Rough figures, taken from calculations and perturbed at random.

The short answer is that the approximate HSE06 E$_b$ for neutral pair from neutral constituents (energy released on pairing) for indium-site germanium next to indium-site tungsten in bixbyite In$_2$O$_3$ is -0.33 eV.
What does approximate HSE06 give for the E$_b$ for neutral pair from neutral constituents (energy released on pairing) of N on O's site next to Y on Al's site in α-Al2O3 (R-3c)? about -0.1 eV.
According to approximate HSE06, the E$_b$ for neutral pair from neutral constituents (energy released on pairing) for silicon on a lattice site next to tin on a lattice site in diamond-cubic Ge equals 0.65 eV.
For carbon-site sulfur next to carbon-site sulfur in 4H-SiC, the E$_b$ for neutral pair from neutral constituents (energy released on pairing) at the approximate HSE06 level of theory is -0.1 eV.
The entry for aluminum-site germanium next to hydrogen at an interstitial site in wurtzite AlN (#186) records the approximate HSE06 E$_b$ for neutral pair from neutral constituents (energy released on pairing) as 2.99 eV.
Checked the approximate HSE06 E$_b$ for neutral pair from neutral constituents (energy released on pairing) for tin-site indium next to tin-site antimony in tetragonal rutile SnO$_2$ and got 2.87 eV.
